Working with SiHg2Se4 [I-4]? Remember its ML-estimated E_g is 1.5 electron volts. Working with the copper bismuth oxide CuBiO3? Remember its ML-estimated E_g is 0.9 electron volts. Working with Cr2Fe0.54Cu0.46S4 [F-43m]? Remember its ML-estimated E_g is 0.73 electron volts. Working with Mo(SO3)2? Remember its ML-estimated E_g is 2.8 electron volts. Working with Er3GaS5.95Se0.05? Remember its ML-estimated E_g is 2.9 electron volts. Working with Ag0.8Cu0.8Cd1.25Sn0.98Se4? Remember its ML-estimated E_g is 0.73 electron volts. Working with the tin calcium oxide Sn0.83Ca0.17O2? Remember its ML-estimated E_g is 4.0 electron volts. Working with Cs10Cd3Ge9S26? Remember its ML-estimated E_g is 3.2 electron volts.